| Crystal | Symmetry | Functional | Result |
|---|---|---|---|
| Y8Ge3PTe4 | R-3m | ML-r2SCAN+rVV10 | plasma frequency 2.7 eV |
| orthorhombic NiPd5Au6 | Immm | ML-r2SCAN meta-GGA | plasma frequency 4.8 eV |
| orthorhombic Dy3Zn11 | Immm | ML-r2SCAN meta-GGA | plasma frequency 4.1 eV |
| rhombohedral CsMo6Br8 | R-3 | ML-r2SCAN, from the Fermi surface | direction-averaged plasma frequency 0.8 eV |
| monoclinic Ta2NbMo2 | C2/m | ML-r2SCAN meta-GGA | plasma frequency 6.4 eV |
| orthorhombic CoZr2Bi3 | Cmcm | ML-r2SCAN+rVV10 | plasma frequency 2.6 eV |
| orthorhombic Y2Sc6Si5Ir3Rh5 | Cmmm | ML-r2SCAN meta-GGA | plasma frequency 2.7 eV |
| tetragonal PuTaNb2 | P4/mmm | ML-r2SCAN meta-GGA | plasma frequency 4.2 eV |
| monoclinic Pd16B3 | C2/c | ML-r2SCAN meta-GGA | plasma frequency 4.0 eV |
| cubic Y2Sc2Ti4Ga9Cu | Fm-3m | ML-r2SCAN meta-GGA | plasma frequency 2.3 eV |
| triclinic Zr2CoNi | P-1 | ML-r2SCAN meta-GGA | plasma frequency 2.7 eV |
| cubic Ca3Sn3Pb2Se8 | Pm-3m | ML-r2SCAN+rVV10, from the Fermi surface | direction-averaged plasma frequency 1.3 eV |
| hexagonal Li2CaLa3Ge4 | P-6m2 | ML-r2SCAN meta-GGA | plasma frequency 1.9 eV |
| hexagonal PdIn2Se4 | P-6 | ML-r2SCAN+rVV10 | plasma frequency 1.8 eV |
| monoclinic Ti13Fe2 | Pm | ML-r2SCAN meta-GGA | plasma frequency 1.7 eV |
| La3ZnIn | Cmcm | ML-r2SCAN meta-GGA | plasma frequency 2.7 eV |